Surrogate-model predictions

formula & method & remark & work of separation [J/m²] \\
\hline
lanthanum antimonide (100) on cadmium telluride (100) & ML-predicted r²SCAN+rVV10 & this method failed a lab check: work of separation & 0.86 \\
gold(110) on CoGa$_3$(111) & ML-predicted r²SCAN+rVV10 & - & 2.33 \\
calcium hydride chloride (001) on calcium sulfide (100) & ML-predicted r²SCAN+rVV10 & - & 0.21 \\
vanadium(100) on KErS$_2$(10-11) & ML-predicted r²SCAN+rVV10 & this method failed a lab check: work of separation & 1.33 \\
trigonal silica(10-10) on potassium selenide (110) & ML-predicted r²SCAN+rVV10 & - & 1.36 \\
nickel monoboride (111) on scandium monosilicide (001) & ML-predicted r²SCAN+rVV10 & - & 2.59 \\
Ta(110) on Mo-ended SrMoO3(001) (cubic perovskite structure) & ML-predicted r²SCAN+rVV10 & this method has passed no lab check, and failed one on pairs that react & 3.68 \\
cadmium(0001) deposited on monoclinic tungsten trioxide-structured tungsten trioxide (001) & ML-predicted r²SCAN+rVV10 & this method failed a lab check: a work of adhesion's change between two substrates & 0.6 \\
P63/mmc Os(0001) on C2/m TaAs2(20-1) & ML-predicted r²SCAN+rVV10 & - & 3.3 \\
germanium(100) on lanthanum niobate (22-1) & ML-predicted r²SCAN+rVV10 & - & 0.86 \\
bismuth(0001) deposited on tantalum nitride (001) (rock salt type) & ML-predicted r²SCAN+rVV10 & this method has passed no lab check, and failed one on pairs that react & 1.01 \\
YCu$_5$(11-21) on magnesium stannide (111) & ML-predicted r²SCAN+rVV10 & this method failed a lab check: work of separation & 1.74 \\
strontium titanate (110) on germanium selenide (100) & ML-predicted r²SCAN+rVV10 & - & 0.4 \\
Ag$_2$SiS$_3$(10-1) on MgAl$_2$C$_2$(0001) & ML-predicted r²SCAN+rVV10 & - & 0.69 \\
lead(110) on niobium monoxide (100) & ML-predicted r²SCAN+rVV10 & - & 2.1 \\
barium hexafluorogermanate (10-10) on cubic carbon(100) & ML-predicted r²SCAN+rVV10 & - & 0.45 \\
P63/mmc Nb2GaC(0001) on Pm-3m PrHg(100) & ML-predicted r²SCAN+rVV10 & - & 3.06 \\
Ni$_2$In$_3$(0001) on sodium oxide (111) & ML-predicted r²SCAN+rVV10 & this method failed a lab check: work of separation & 0.54 \\
Bi$_2$TeO$_5$(100) on aluminum arsenide (100) & ML-predicted r²SCAN+rVV10 & - & 0.95 \\
titanium nitride (100) on TaRuSb(110) & ML-predicted r²SCAN+rVV10 & this method failed a lab check: work of separation & 1.84 \\
Cmcm FeAl6(100) on Fm-3m Ni(111) & ML-predicted r²SCAN+rVV10 & - & 3.72 \\
barium bromide (001) on CaGa$_2$As$_2$(10-14) & ML-predicted r²SCAN+rVV10 & - & 0.53 \\
niobium monoboride (010) on magnesium silicon nitride (100) & ML-predicted r²SCAN+rVV10 & this method failed a lab check: work of separation & 2.76 \\
trinickel silicide (100) on nickel ditelluride (0001) & ML-predicted r²SCAN+rVV10 & - & 2.6 \\
Y$_5$Si$_3$(0001) on BaMg$_2$Sb$_2$(0001) & ML-predicted r²SCAN+rVV10 & this method failed a lab check: work of separation & 2.15 \\
YGe$_3$(010) on dinickel silicide (001) & ML-predicted r²SCAN+rVV10 & - & 3.48 \\
t-ZrO$_2$(001) on cadmium uranate (010) & ML-predicted r²SCAN+rVV10 & - & 1.48 \\
Fm-3m Al(100) on Fm-3m TaC(100) & ML-predicted r²SCAN+rVV10 & - & 1.66 \\
I-42d CdSnAs2(101) on R-3m CuInO2(01-12) & ML-predicted r²SCAN+rVV10 & - & 0.67 \\
Fm-3m Pt(100) on Pm-3n V3Si(111) & ML-predicted r²SCAN+rVV10 & - & 5.6 \\
samarium(0001) on niobium carbide (100) & ML-predicted r²SCAN+rVV10 & - & 2.65 \\
nickel(111) deposited on molybdenum disilicide-structured tungsten disilicide (001) & ML-predicted r²SCAN+rVV10 & this method has passed no lab check, and failed one on pairs that react & 4.62 \\